A machine-learned model estimated all of the following values to approximate the stated functional; they are not calculations or measurements. Some random noise has been added.

Result for an interface between Al (fcc) and Si(111) containing one Fe atom in an interstitial position (remark: an idealized interface), surrogate r2SCAN level, segregation energy (best interface site versus semiconductor bulk, negative values favour pile-up): -2.62 eV.
Note on In occupying one Si site at the junction of IrSi (MnP type) and SiGe(110) (remark: an idealized interface): bulk-to-interface transfer energy (dopant energy at the best interface site minus that in the semiconductor) with surrogate r2SCAN is -0.71 eV.
The surrogate r2SCAN data give the segregation energy (final minus initial energy as the dopant leaves the semiconductor interior for the best interface site) for the Nb interstitial at the interface that SiGe(110) forms with Ca5Ge3 (remark: an idealized interface) as -1.4 eV.
Checked the surrogate r2SCAN solute segregation energy (energy with the dopant at its preferred interface site less that with it in the semiconductor) for Co at an interstitial site at the Si(110) face beneath a layer of HfGe2 (remark: an idealized interface) and got -2.37 eV.
Based on surrogate r2SCAN, the segregation energy (negative when the best interface site is more stable than a site inside the semiconductor) for the ZrSi/Ge(111) interface with interstitial Zn (remark: an idealized interface) is estimated at -2.35 eV.
Applied to one B atom in place of a host Si atom at the SiGe(001) face beneath a layer of Na (remark: an idealized interface), surrogate r2SCAN gives the segregation energy (dopant energy at the best interface site minus that inside the semiconductor) as 0.1 eV.
Surrogate r2SCAN puts the dopant segregation energy (positive if the dopant prefers the semiconductor interior to every interface site) for Sb on a host lattice site at the plane of contact between CuAl and SiGe(110) (remark: an idealized interface) at -1.00 eV.
Question: For an interface between Ru2Si (Co2Si type) and Ge(110) containing an extra Cr atom between lattice sites (remark: an idealized interface), what is the solute segregation energy (energy with the dopant at its preferred interface site less that with it in the semiconductor) in surrogate r2SCAN? Answer: -3.4 eV.
Using surrogate r2SCAN, we find that the solute segregation energy (energy with the dopant at its preferred interface site less that with it in the semiconductor) for the Gd3Si5/Ge(110) interface with H at an interstitial site (remark: an idealized interface) is -1.97 eV.
Surrogate r2SCAN | Hf at an interstitial site at the plane of contact between Tl and Ge(111) (remark: an idealized interface) | dopant segregation energy (positive if the dopant prefers the semiconductor interior to every interface site) | -1.78 eV
Applied to an interstitial Nb atom at an interface site in the Ru2Si (Co2Si type)/SiGe(001) stack (remark: an idealized interface), surrogate r2SCAN gives the segregation energy per atom (most stable interface position minus a position inside the semiconductor) as -1.38 eV.
Turning to one Ti atom in an interstitial position placed at the Mo2B-on-Si(001) interface (remark: an idealized interface), the surrogate r2SCAN interface segregation energy (referenced to the dopant inside the semiconductor, negative if the best interface site attracts it) amounts to -2.1 eV.
Using surrogate r2SCAN, we find that the interface segregation energy (lowest-energy interface site minus semiconductor bulk site) for the Ga-on-Si substitution at the junction of W and Si(111) (remark: an idealized interface) is -0.9 eV.
The surrogate r2SCAN value of the bulk-to-interface transfer energy (dopant energy at the best interface site minus that in the semiconductor) for one Na atom in an interstitial position at the interface that Ge(001) forms with V3Ir (remark: an idealized interface) is -1.68 eV.
With surrogate r2SCAN, the segregation energy per atom (most stable interface position minus a position inside the semiconductor) for substitutional S at the interface between Sc5Pb3 and Ge(001) (remark: an idealized interface) is -3.82 eV.
Using surrogate r2SCAN, we find that the solute segregation energy (energy with the dopant at its preferred interface site less that with it in the semiconductor) for a single Co interstitial located at the Ge(001)/CaSi (CrB type) boundary (remark: an idealized interface) is -1.5 eV.
